Predictions of a model fitted to DFT for real and hypothetical materials

We ran ML-r²SCAN, without spin-orbit coupling, over all directions on monoclinic MnZn4S5 [#8] and found that its electron band mass is 0.3 m_e.
When amorphous Ga-As alloy (32 at.% As, balance Ga) is calculated with ML-r²SCAN+D3 (remark: a learned potential made the glass), the predicted E_gap (excl. tail states) is 1.6 eV.
When a cubic Ir4UBa(1 1 0) slab [#216] is calculated with ML-r2SCAN, the electron work function is 3.3 eV.
We ran ML-r²SCAN+rVV10 on monoclinic Cd2Mg2TeS3 [#4] and found that its predicted band gap is 2.3 eV.
We ran ML-r²SCAN+rVV10 on amorphous aluminum silicon barium oxide (Si/(Al+Si+Ba) = 0.26, Ba/(Al+Si+Ba) = 0.21) (remark: a learned potential made the glass) and found that its gravimetric density is 3.4 g cm⁻³.
When rhombohedral ZnCO3 [#167] is calculated with ML-r2SCAN, the electronic dielectric permittivity εel (r2SCAN meta-GGA) is 3.3.
We ran ML-r²SCAN+rVV10 on trigonal Ba2H2Se [#164] and found that its electron band mass is 0.5 m_e.
When trigonal ZrYSbO6 [#163] is calculated with ML-r2SCAN, the static εr is 16.
When P4/nmm BaHI(001) on Pm-3m SrTiO3(100) is calculated with ML-r²SCAN+rVV10 with HSE06 band edges, the valence band step from SrTiO3 to BaHI is 0.6 eV.
We ran ML-r2SCAN on tetragonal SnAg2CaS4 [#111] and found that its electronic dielectric permittivity εel (r2SCAN meta-GGA) is 5.5.
When the (1 1 0) face of spodumene (AlLiSi2O6) (from the bulk band edges) is calculated with ML-r2SCAN, the VBM depth below vacuum is 8.4 eV.
When amorphous W29Sb20Te51 is calculated with ML-r²SCAN+rVV10 (remark: a learned potential made the glass), the formation energy E_f is 0.0 eV/atom.
We ran ML-r²SCAN+rVV10 on the neutral sulfur vacancy in orthorhombic UKS3 [#63] (at the S-rich extreme) and found that its formation enthalpy is 1.7 eV.
When a lithium dopant on a zinc site in tetragonal SnZn2Se4 [#82] (in the growth limit that most favours this defect) is calculated with ML-r²SCAN+rVV10 with HSE06 band edges (remark: further charges may be stable), the defect formation enthalpy with the Fermi energy at midgap is 0.3 eV.
We ran ML-r2SCAN on KSrYSn2O8 [P-1] and found that its bulk modulus is 96 GPa.
When monolayer GaS on TaN(100) is calculated with ML-r²SCAN+rVV10 with HSE06 band edges (remark: this method failed a lab check), the n-SBH is 0.7 eV.
We ran ML-HSE06 on a learned potential's paths on cadmium vacancy diffusion in cubic ordered CdSe0.875S0.125 [#216] (ion charge: 2, path: the easiest) and found that its migration barrier Em is 0.9 eV.
When As on Se's site in PtGeSe [Pca21] is calculated with ML-r²SCAN with HSE06 band edges (remark: further charges may be stable), the (0/1-) charge transition level above the VBM is 0.0 eV.
When the (40-1) surface of La6Ta3TiCo12 [Cm] is calculated with ML-r2SCAN, the ΔE_F* (r2SCAN) is -2.8 eV.
We ran ML-HSE06 on YAsBr3 [P-3] and found that its predicted band gap is 1.7 eV.
We ran ML-HSE06 on a fluorine dopant on an oxygen site in tetragonal GaZn2AgO4 [#121] (remark: further charges may be stable) and found that its (1+/0) charge transition level above the VBM is 1.6 eV.
We ran ML-r²SCAN+rVV10 on Ca2SiTe4 [Pnma] and found that its hole effective mass is 1.0 m_e.
We ran ML-r2SCAN on an orthorhombic In16Ga16As31N(1 0 0) slab [#42] and found that its γ_surf is 0.7 J/m2.
When amorphous B90Hf10 oxide is calculated with ML-r²SCAN with HSE06's shift (remark: a learned potential made the glass; this method failed a lab check), the predicted Tauc-plot optical bandgap is 6.9 eV.